ML-r²SCAN+rVV10 gives a-Bi17Sb5Te34Se44 (remark: a learned potential made the glass) an average coordination number of 2.7.
ML-r²SCAN+rVV10 predicts that a-Si31C62N7 (at.%, 2.118 g/cm3) (remark: a learned potential made the glass; the potential biases the coordination) has an average coordination number of 3.3.
ML-r²SCAN+rVV10 predicts that amorphous Sb15As7Se78 (remark: a learned potential made the glass) has an average coordination number of 2.3.
ML-r²SCAN+rVV10 gives a-Ge34Te49S17 (remark: a learned potential made the glass) an average coordination number of 2.7.
ML-r²SCAN+rVV10 gives a-Ga16Ge47Sb8Te29 (remark: a learned potential made the glass) an average coordination number of 3.5.
ML-r²SCAN+rVV10 gives a-Zr30B70 (at.%, 3.486 g/cm3) (remark: a learned potential made the glass; the potential biases the coordination) an average coordination number of 6.6.
ML-r2SCAN gives Co68Cr11Si5B16 metallic glass (remark: a learned potential made the glass) an average coordination number of 12.2.
ML-r²SCAN+rVV10 gives a-Ge11B46Te43 (remark: a learned potential made the glass) an average coordination number of 4.1.